Machine-learning estimates for known or invented materials

Q: What does ML-r2SCAN give for ordered Hf0.5Ti0.5Al3Ga2Au3 in R3m?
A: The vF,rms is 5.87 ×10⁵ m/s.

Q: What does ML-r2SCAN give for Fe3P4Pt in Pm?
A: The smallest intraband plasma frequency is 1.82 eV.

Q: What does ML-r2SCAN give for Ac4O7Pt in C2/m?
A: The energy separation between the two highest valence bands is 0.081 eV.

Q: What does ML-r2SCAN with spin–orbit coupling give for Ca2ZrS4 in Cmmm?
A: The conduction-band spin splitting is 0.0 meV.

Task: estimate the ML-r2SCAN result for Ba2GaPd6Sb in R-3m.
Answer: imaginary part of the relative permittivity at 633 nm 16.6

Task: estimate the ML-r2SCAN shifted to the HSE06 gap result for CaGa3LaO7 in Cmm2.
Answer: direct absorption edge (α = 10 μm⁻¹) 5.87 eV

Task: estimate the ML-r2SCAN with HSE06 band edges result for the In vacancy in In2MoO6 in P42/mnm (in the growth limit that most favours this defect) (remark: further charges may be stable).
Answer: defect formation energy of the 0 charge state for EF at the valence band edge 4.56 eV

Q: What does ML-r2SCAN give for Li2GdTmNb20O32 in P1?
A: The cell volume per atom is 12.8 A^3/atom.